Estimates, from a fitted model

Columns: ML-estimated c lattice parameter [Å]; ML-estimated thermal conductivity [W/(m K)]
SrGa2I2 (P-3m1, No. 164), 15.16, 1.1
BiBaKF6 (P321, No. 150), 8.22, 0.9
Si0.04Pd2Al0.96Y (P63/mmc, No. 194), 9.38, 24
Ho2AsO2 (I4/mmm, No. 139), 12.28, 11
Pd2Pt3Eu (P6/mmm, No. 191), 3.976, 30
Fe29Dy3Si4B10 (P4/nmm, No. 129), 5.65, 9
Cu7Ce2B3 (P6/mmm, No. 191), 5.89, 22
Ba0.45Eu0.55Ge3Pt (I4mm, No. 107), 12.51, 14
Cs2H4OsO6 (I4/mmm, No. 139), 8.24, 1.0
CoFeBaAs2 (I4/mmm, No. 139), 12.86, 2.6
Al12CuCe2 (P4/nbm, No. 125), 10.16, 23
WCrBa2O6 (R-3, No. 148), 10.35, 3.3
Mo2NbAlC2 (P63/mmc, No. 194), 18.23, 16
SSe2 (I41/amd, No. 141), 5.64, 1.7
Ru2LiSr3O9 (P63/mmc, No. 194), 14.94, 2.1
I4/mcm LiSb2, 6.99, 9